All results below come from a machine-learned surrogate that estimates what the named method would give; none is a calculation or measurement. Some random noise has been added.

Entry for a single Cr interstitial at the Tl (hcp)/Si(001) interface (remark: an idealized interface): estimated r2SCAN segregation energy (minimum dopant energy over interface sites minus its energy within the semiconductor) = about -0.04 eV.
The sequential binding energy (energy with which the preformed neutral cluster holds one further neutral interstitial) for the complex formed when an extra Cr atom between lattice sites joins a dopant-vacancy complex of composition Se4V in Si (Fd-3m), according to estimated HSE06, is -0.20 eV.
Q: What is the estimated HSE06 binding energy of the added interstitial for a single vanadium interstitial trapped by a vacancy decorated with one Te on adjacent substitutional sites in Ge (remark: all defects neutral)? A: 2.6 eV.
When Ni on a host lattice site in the first coordination shell of a single vacancy in C is treated with estimated HSE06, the defect-pair binding energy (all species neutral, positive for attraction) is 7.7 eV.
For one C atom in place of a host S atom adjacent to one Hf atom in an interstitial position in ZnS (F-43m) (remark: all defects neutral), the binding energy expected from estimated HSE06 is 5.8 eV.
For the interstitial binding energy (relative to the existing neutral cluster and a distant neutral interstitial, positive if bound) of the complex formed when the Co interstitial joins a vacancy with four Te on neighbouring lattice sites in Si, estimated HSE06 yields 1.2 eV.
Entry for a defect pair in GaN with the S_N substitutional defect next to O substituting for N: estimated HSE06 binding energy (separated minus paired, all defects neutral) = 1.1 eV.
